Machine-learning estimates for materials that may not exist (not first-principles results)

We ran ML-r2SCAN on CuSrMg2 (space group No. 229) and found that its interband ε2 (3 eV) is 4.71.